Estimated by a model fitted to DFT

zinc blende Si₀.₅Ge₀.₅, interstitial Ni complexed with a Zr substitutional on Ge (Niᵢ–Zr_Ge), ordered alloy / estimated HSE06 / pairing energy (energy released on pairing) for neutral pair from neutral constituents: 0.29 eV
fluorite-type calcium difluoride [Fm-3m], Pdᵢ diffusion, q = 0 / ML-r²SCAN / migration barrier: 0.78 eV
monoclinic hafnium dioxide [P2₁/c], Sc substitutional on Hf complexed with a N substitutional on O (Sc_Hf–N_O) / ML-predicted HSE06 (remark: shallow levels aren't counted) / (3+/2+) charge transition level above the VBM: 1.5 eV
4H-carborundum [P6₃mc], In–vacancy pair moving on the C sublattice, q = -1 / ML-r²SCAN / migration barrier: 5.23 eV
Si2N2O [Cmc21], Be on Si's site next to Te on O's site / surrogate HSE06 / pairing energy (energy released on pairing) for neutral pair from neutral constituents: 3.85 eV
ZnTe [F-43m], Al on Zn's site next to interstitial Li / surrogate HSE06 / pairing energy (energy released on pairing) for (Al_Zn-Liᵢ)²⁺ formed from Al_Zn¹⁺ + Liᵢ¹⁺: -0.34 eV
rutile germanium oxide [P4₂/mnm], S substitutional on O complexed with a Ba substitutional on Ge (S_O–Ba_Ge) / surrogate HSE06 / pairing energy (energy released on pairing) for (Ba_Ge-S_O)²⁺ formed from Ba_Ge⁰ + S_O²⁺: 3.59 eV
MgO [Fm-3m], Al on Mg's site next to Nb on Mg's site / estimated HSE06 (remark: shallow levels aren't counted) / (0/1-) charge transition level below the CBM: 0.07 eV
CuAu-I ordered InGaAs2 [P-4m2], Cu on In's site next to Ti on Ga's site, an ordered alloy / ML-estimated HSE06 / pairing energy (energy released on pairing) for EF at the VBM: 0.26 eV
tetragonal tin(II) oxide [P4/nmm], Cᵢ diffusion, q = +4 / ML-estimated r²SCAN / migration barrier: 1.24 eV
diamond (carbon), interstitial vanadium complexed with interstitial O / estimated HSE06 (remark: shallow levels aren't counted) / (1+/0) charge transition level above the VBM: 2.58 eV
fluorite-type nickel disilicide [Fm-3m], Fᵢ diffusion / ML-r²SCAN / migration barrier: 0.71 eV
GaN (gallium mononitride), Y substitutional on Ga complexed with an I substitutional on N (Y_Ga–I_N) / ML-HSE06 / pairing energy (energy released on pairing) for (I_N-Y_Ga)⁰ formed from I_N⁰ + Y_Ga⁰: 0.17 eV
wurtzite ZnO [P63mc], Mo on Zn's site next to a vacancy of O / ML-estimated HSE06 / pairing energy (energy released on pairing) for (Mo_Zn-V_O)⁴⁺ formed from Mo_Zn²⁺ + V_O²⁺: -1.76 eV
zinc-blende ZnS [F-43m], P on Zn's site next to interstitial Fe / ML-HSE06 / pairing energy (energy released on pairing) for EF at the VBM: -0.71 eV
ZnSe (zinc monoselenide), Se vacancy complexed with a Mg substitutional on Zn (V_Se–Mg_Zn) / ML-predicted HSE06 / pairing energy (energy released on pairing) for (Mg_Zn-V_Se)⁰ formed from Mg_Zn⁰ + V_Se⁰: 0.27 eV